Learned estimates of DFT results for materials that may not exist (not first-principles results)

When KLi8BeH11N7 (P3m1) is calculated with ML-r²SCAN shifted to the HSE06 gap, the Abbe number is 24. When Na4HgH6 (Cmcm) is calculated with ML-r²SCAN+U shifted to the HSE06 gap, the Abbe number is 13. We ran ML-r²SCAN+U shifted to the HSE06 gap on MgLu2NiO6 (P-3) and found that its Abbe number is 9. We ran ML-r²SCAN shifted to the HSE06 gap on CaThPa2O8 (I-4m2) and found that its Abbe number is 34. When Y(H2PO4)3 (R3c) is calculated with ML-r²SCAN shifted to the HSE06 gap, the Abbe number is 80. We ran ML-r²SCAN+rVV10 shifted to the HSE06 gap on C2H7S4O5PZn (P21/c) and found that its Abbe number is 27. When CsNaPuF6 (P-31c) is calculated with ML-r²SCAN shifted to the HSE06 gap, the Abbe number is 76. When C8H20N2Se2S (C2/c) is calculated with ML-r²SCAN+rVV10 shifted to the HSE06 gap, the Abbe number is 16. When SrLa2CoO6 (Cmcm) is calculated with ML-r²SCAN+U shifted to the HSE06 gap, the Abbe number is 10. When TlBaO3 (R-3) is calculated with ML-r²SCAN+rVV10 shifted to the HSE06 gap, the Abbe number is 8. When Li3Ba2TaN4 (Pnnm) is calculated with ML-r²SCAN shifted to the HSE06 gap, the Abbe number is 14. We ran ML-r²SCAN shifted to the HSE06 gap on ScTaO4 (P2/c) and found that its Abbe number is 39. When TeCl4 (C2/c) is calculated with ML-r²SCAN+rVV10 shifted to the HSE06 gap, the Abbe number is 13. When Fr2CsGaF6 (Fm-3m) is calculated with ML-r²SCAN shifted to the HSE06 gap with spin–orbit coupling, the Abbe number is 83. We ran ML-r²SCAN+rVV10 shifted to the HSE06 gap on Ti4OS8Cl6 (C2/c) and found that its Abbe number is 9. We ran ML-r²SCAN+rVV10 shifted to the HSE06 gap on C12H19Br3N2O (P1) and found that its Abbe number is 22. When Rb2Ra2NbReF14 (P2221) is calculated with ML-r²SCAN shifted to the HSE06 gap, the Abbe number is 69. We ran ML-r²SCAN+rVV10 shifted to the HSE06 gap on RbLaCdSe3 (Cmcm) and found that its Abbe number is 11. We ran ML-r²SCAN+U shifted to the HSE06 gap on CsVO(AsO4) (Pna21) and found that its Abbe number is 31. We ran ML-r²SCAN shifted to the HSE06 gap on FrAlO2 (I-42d) and found that its Abbe number is 51. When Fr2LiAl3F12 (R-3m) is calculated with ML-r²SCAN shifted to the HSE06 gap, the Abbe number is 115. We ran ML-r²SCAN+rVV10 shifted to the HSE06 gap on S4H6O6 (P21) and found that its Abbe number is 35. We ran ML-r²SCAN+rVV10 shifted to the HSE06 gap on α-SrBr2 and found that its Abbe number is 35. We ran ML-r²SCAN+rVV10 shifted to the HSE06 gap on C24Br24CuN6O14S2 (P-1) and found that its Abbe number is 16.